Machine-learning estimates for materials that may not exist (not simulated directly):

Compound & Space group & Method & Mean linear thermal expansion at 300 K [ppm/K] \\
\hline
BiCa & P4/nmm, #129 & ML-r2SCAN+rVV10 & 17.7 \\
CoLa₄OTe₆ & C2/m, #12 & ML-r²SCAN & 15.2 \\